Predictions of a model fitted to DFT for real and hypothetical materials

ML-r2SCAN+rVV10 with HSE06 band edges run on Nb3Pt(111) contact on YNbO4(010) (remark: this method failed a lab check) finished: p-type Schottky barrier height = 4.5 eV
ML-r2SCAN+rVV10 with HSE06 band edges run on Sb(01-15) contact on Cu2CdSnS4(001) (remark: this method failed a lab check) finished: p-type Schottky barrier height = 0.8 eV
ML-r2SCAN+rVV10 with HSE06 band edges run on TiN(100) contact on hexagonal CdSe(11-20) (remark: this method failed a lab check) finished: p-type Schottky barrier height = 1.7 eV
ML-r2SCAN+rVV10 with HSE06 band edges run on Ir2Si(010) contact on BeS(110) (remark: this method failed a lab check) finished: p-type Schottky barrier height = 2.3 eV
ML-r2SCAN+rVV10 with HSE06 band edges run on IrGe(001) contact on RbHoSe2(10-14), lattice match 2 (remark: this method failed a lab check; 4f levels left out) finished: p-type Schottky barrier height = 1.4 eV
ML-r2SCAN+rVV10 with HSE06 band edges run on Pt2B(10-10) contact on monoclinic HfO2(11-1) (remark: this method failed a lab check) finished: p-type Schottky barrier height = 3.5 eV
ML-r2SCAN+rVV10 with HSE06 band edges run on NbAs2(10-1) contact on YF3(010) (remark: this method failed a lab check) finished: p-type Schottky barrier height = 5.8 eV
ML-r2SCAN+rVV10 with HSE06 band edges run on Cu3Sn(021) contact on BeO(11-20) (remark: this method failed a lab check) finished: p-type Schottky barrier height = 4.5 eV
ML-r2SCAN+rVV10 with HSE06 band edges run on SiTe2(10-10) contact on TiPtSn(110) (remark: this method failed a lab check) finished: p-type Schottky barrier height = 0.6 eV
ML-r2SCAN+rVV10 with HSE06 band edges run on Ti2GaC(0001) contact on Xe(111) (remark: this method failed a lab check) finished: p-type Schottky barrier height = 4.2 eV
ML-r2SCAN+rVV10 with HSE06 band edges run on TiAlN2(001) [rock salt (100)] contact on Ba2ZrS4(001) (remark: this method failed a lab check) finished: p-type Schottky barrier height = 2.2 eV
ML-r2SCAN+rVV10 with HSE06 band edges run on WN(10-10) contact on orthorhombic perovskite BaTiO3(100) (remark: this method failed a lab check) finished: p-type Schottky barrier height = 3.2 eV